Crystal & Space group & Method & Average surface stress (fxx + fyy)/2 (positive in tension) [N/m] \\
\hline
(001) NbCoAg8 surface & P4/nmm & ML-r2SCAN & 0.9 \\